# Learned estimates of DFT results for materials that may not exist (not calculations)

When C6H4BBr3N2S in C2/m is calculated with ML-r2SCAN+rVV10, the single-crystal elastic constant C11 is 23 GPa.

We ran ML-DFT-r2SCAN on Ti4Mn13Cr9Tc in Cc and found that its single-crystal elastic constant C11 is 189 GPa.

When SrMnV15ZnInFe in Imm2 is calculated with ML-DFT-r2SCAN, the single-crystal elastic constant C11 is 200 GPa.

When Ba3TiGa10SiO21 in C2/m is calculated with ML-DFT-r2SCAN, the single-crystal elastic constant C11 is 174 GPa.

When Fr2BiF6 in P-3m1 is calculated with ML-DFT-r2SCAN, the single-crystal elastic constant C11 is 40 GPa.

When Mn6SiGe2N3 in P-1 is calculated with ML-DFT-r2SCAN, the single-crystal elastic constant C11 is 188 GPa.

When DyAlCo4 in Pbam is calculated with ML-DFT-r2SCAN, the single-crystal elastic constant C11 is 214 GPa.

When Cd3Mn in Immm is calculated with ML-DFT-r2SCAN, the single-crystal elastic constant C11 is 87 GPa.

When Ce4PS3 in Cmmm is calculated with ML-DFT-r2SCAN, the single-crystal elastic constant C11 is 153 GPa.

We ran ML-DFT-r2SCAN on Hf5Ni9P7 in Amm2 and found that its single-crystal elastic constant C11 is 311 GPa.

When Mn2V6GeSe12 in P2221 is calculated with ML-DFT-r2SCAN, the single-crystal elastic constant C11 is 108 GPa.

When ScPt5Al in P4/mmm is calculated with ML-DFT-r2SCAN, the single-crystal elastic constant C11 is 293 GPa.